Surrogate-model predictions

Crystal  Method  Remark  Ideal work of separation [J/m^2]
ZrRu(100)/Ge(110)  ML-predicted r2SCAN+rVV10  this method failed a lab check: work of separation  4.19
TiTe$_{2}$(0001)/Cu$_{3}$Al(001)  ML-predicted r2SCAN+rVV10  -  0.93
YRh$_{2}$(110)/CdF$_{2}$(110)  ML-predicted r2SCAN+rVV10  this method failed a lab check: work of separation  2.58
RuO$_{2}$(101)/Nb$_{5}$Se$_{4}$(110)  ML-predicted r2SCAN+rVV10  -  2.16
hexagonal NbN(10$\bar{1}$0)/WB$_{2}$(0001)  ML-predicted r2SCAN+rVV10  -  4.49
ferroelectric orthorhombic HfO$_{2}$(110)/HfS$_{3}$(001)  ML-predicted r2SCAN+rVV10  -  0.67
Os(10$\bar{1}$1)/LaCd(111)  ML-predicted r2SCAN+rVV10  -  3.54
YCo$_{5}$(0001)/monoclinic BiVO$_{4}$(11$\bar{1}$)  ML-predicted r2SCAN+rVV10  this method failed a lab check: work of separation  1.76
La(001) bonded to spinel-structured MgGa$_{2}$O$_{4}$(001)  ML-predicted r2SCAN+rVV10  this method failed a lab check: a work of adhesion's change between two substrates  1.53
VP(10$\bar{1}$0)/ZnRh$_{2}$O$_{4}$(100)  ML-predicted r2SCAN+rVV10  this method failed a lab check: work of separation  2.66
I4/mmm Pt2Si(100) on Fm-3m PbSe(100)  ML-predicted r2SCAN+rVV10  this method failed a lab check: work of separation  1.18
Bi(01$\bar{1}$2)/LiI(110)  ML-predicted r2SCAN+rVV10  this method failed a lab check: work of separation  0.2
Ta$_{2}$C(0001)/hexagonal GaN(10$\bar{1}$0)  ML-predicted r2SCAN+rVV10  this method failed a lab check: work of separation  3.96
Os(0001) bonded to Ti-terminated aluminium diboride-structured TiB$_{2}$(0001)  ML-predicted r2SCAN+rVV10  this method has passed no lab check, and failed one on pairs that react  6.03
Fd-3m LaPt2(100) on I4/mmm Sr2TiO4(001)  ML-predicted r2SCAN+rVV10  this method failed a lab check: work of separation  1.33
Zr$_{2}$Si(001)/Ge(100)  ML-predicted r2SCAN+rVV10  this method failed a lab check: work of separation  2.96
IrSi(011)/SrCl$_{2}$(111)  ML-predicted r2SCAN+rVV10  this method failed a lab check: work of separation  0.35
P63/mmc Mg(0001) on P-3m1 Co2AlSi2(11-20)  ML-predicted r2SCAN+rVV10  -  2.13
P63/mmc Er(10-10) on P63/mmc Tl(10-10)  ML-predicted r2SCAN+rVV10  -  2.09
monoclinic MoO$_{2}$(10$\bar{1}$)/SnSe(010) (Cmcm)  ML-predicted r2SCAN+rVV10  this method failed a lab check: work of separation  0.42
Mo$_{3}$Al$_{2}$C(110)/FeNi$_{3}$(110)  ML-predicted r2SCAN+rVV10  -  4.39
Bi$_{4}$Se$_{3}$(0001)/Zr(10$\bar{1}$1)  ML-predicted r2SCAN+rVV10  -  3.09
W(110) bonded to FeB-structured TiB(101)  ML-predicted r2SCAN+rVV10  this method has passed no lab check, and failed one on pairs that react  4.45
Pt(001) bonded to rock salt-structured TiC(001)  ML-predicted r2SCAN+rVV10  this method has passed no lab check, and failed one on pairs that react  3.38